Rough figures, taken from calculations and perturbed at random

Within approximate HSE06, a complex of Al at a site normally held by Hf and Cu at an interstitial site at nearest-neighbour separation in m-HfO2 is found to have a +2/+1 level relative to the VBM of 0.77 eV.
Within approximate HSE06, Y on Al's site next to Y on Al's site in alpha-Al2O3 [R-3c] is found to have a location of ε(+2/+1) above the valence band edge of 0.67 eV.